In place of calculations or measurements, all entries below give a machine-learned model's estimate of what the named method would yield. Some random noise has been added.

What does estimated r2SCAN give for the relaxed interfacial work of separation of Cu(111) in contact with NiGe(210) (MnP structure) across an interface containing 8.0 Cl atoms per square nanometre (remark: not checked against measurements)? 0.3 J/m2.
With estimated r2SCAN, the work of separation for baddeleyite-type HfO2(-111) coated with W(110), with an amount of H equivalent to 0.75 ML at the boundary (remark: not checked against measurements) is 0.5 J/m2.
Here the relaxed interfacial work of separation for Sn(100) bonded to V-ended SrVO3(001) (cubic perovskite structure) with 1/4 ML of Mg in between (remark: not checked against measurements) is given by estimated r2SCAN as about 0.32 J/m².
Note on Re(0001) in contact with Hf-ended SrHfO3(010) (orthorhombic perovskite structure) across an interface containing 3.0 atoms/nm² of Al (remark: not checked against measurements): interfacial work of separation (both surfaces relaxed, impurity retained by the one that binds it more strongly) with estimated r2SCAN is 1.4 J/m2.
Turning to a film of Ti(0001) on Ti-ended Mn5Si3-type Ti5Si3(10-11) with a sheet density of 9.8e14 B atoms per cm² at the interface (remark: this method has passed no lab check, and failed one on pairs that react), the estimated r2SCAN+rVV10 relaxed separation energy per unit area amounts to 4.2 J/m².
If estimated r2SCAN is used for an interface holding 0.62 ML of N between Pt(111) and ZrO2(210) (polar orthorhombic hafnia structure) (remark: not checked against measurements), the resulting interfacial work of separation is 0.01 J/m2.
As for NbN(001) (rock salt structure) covered first with a sheet density of 3.4e14 Al atoms per cm² and then with Cr(110) (remark: not checked against measurements), the relaxed work of separation (cost per unit area of detaching the film, with the impurity on the more favourable face) with estimated r2SCAN comes out at 1.9 J/m2.
Result for the Re(0001)/Ta-ended CuAl2-type Ta2B(001) stack with S at 4.0 atoms per nm² between the layers (remark: not checked against measurements), estimated r2SCAN level, relaxed work of separation (cost per unit area of detaching the film, with the impurity on the more favourable face): 3.2 J/m2.
Note that the estimated r2SCAN work of separation (relaxed separated slabs minus the joined interface, per unit area, with the impurity on its preferred side) for Ag(111)/corundum-type Al2O3(0001) with 5.8e14 atoms/cm² of H between film and substrate (remark: not checked against measurements) is about 0.24 J/m².
Entry for the In(101)/YAlO3(100) (orthorhombic perovskite structure) junction incorporating 9.6 atoms of Al per square nanometre (remark: this method failed a lab check: a work of adhesion's change between two substrates): estimated r2SCAN+rVV10 impurity-modified work of separation = 1.14 J/m².
For the film-substrate work of separation (including relaxation, with the impurity remaining on the surface where it is more stable) for an interface holding S at a dose of 1.1e15 cm^-2 between Os(0001) and MoN(0001) (δ-MoN structure) (remark: this method has passed no lab check, and failed one on pairs that react), the estimated r2SCAN+rVV10 value is 0.9 J/m².
For fluorite-type PbF2(111) coated with Pd(001), with 1.3e15 atoms/cm² of S at the boundary (remark: this method failed a lab check: a work of adhesion's change between two substrates), estimated r2SCAN+rVV10 gives the relaxed film-substrate work of separation as 0.7 J/m2.
Question: For an interface holding 12.1 F atoms per square nanometre between Mo(110) and polar orthorhombic hafnia-type ZrO2(210) (remark: this method failed a lab check: a work of adhesion's change between two substrates), what is the relaxed work of adhesion in estimated r2SCAN+rVV10? Answer: about 1.1 J/m².
